Machine-learning estimates (not simulated directly).

ML-DFT-r2SCAN run on Al4Ba6In2O15 (No. 13) finished: electron m* (∥ c) = 0.44 m₀
ML-DFT-r2SCAN run on ordered K0.5Rb0.5BH4 (No. 166) finished: electron m* (∥ c) = 0.81 m₀
ML-DFT-r2SCAN run on BaHfO8P2 (No. 147) finished: electron m* (∥ c) = 3.1 m₀
ML-r²SCAN+U run on Rb2KScOF5 (I4mm) finished: electron m* (∥ c) = 12.1 m₀
ML-r²SCAN+rVV10 run on PdTe2Th (No. 156) finished: electron m* (∥ c) = 1.49 m₀
ML-DFT-r2SCAN run on ErO3Sc (No. 74) finished: electron m* (∥ c) = 1.18 m₀
ML-r²SCAN+rVV10 run on BI3 (No. 176) finished: electron m* (∥ c) = 2.44 m₀
ML-r²SCAN+U+rVV10 run on RbNaFe2F8 (C2/m) finished: electron m* (∥ c) = 45 m₀
ML-r²SCAN+rVV10 run on gamma-GeSe4Sr2 finished: electron m* (∥ c) = 0.44 m₀
ML-DFT-r2SCAN run on CsAgCl4 (I4/mcm) finished: electron m* (∥ c) = 2.48 m₀
ML-DFT-r2SCAN run on Mg3IrO6 (R3) finished: electron m* (∥ c) = 3.6 m₀
ML-DFT-r2SCAN run on Hf2IrO11SbSr3 (No. 42) finished: electron m* (∥ c) = 0.69 m₀